# Machine-learning estimates for known or invented materials (not first-principles results)

Calculations on In3ClF2 (space group P21/m) with ML-r2SCAN+rVV10 yield an ε″ (interband, 1.5 eV) of 3.03.
Calculations on LaLiO2 (space group P21/c) with ML-DFT (r2SCAN) yield a vibrational contribution to the free energy at 600 K of -68 meV atom⁻¹.
Calculations on KVPuCl6 (space group P-31c) with ML-r2SCAN+U yield a predicted smallest valence-to-conduction band separation at the same k-point of 1.42 eV.
With ML-r2SCAN+U, we obtain for Ru2MnO6 (space group P-31m) a second-order elastic constant C13 of 94 GPa.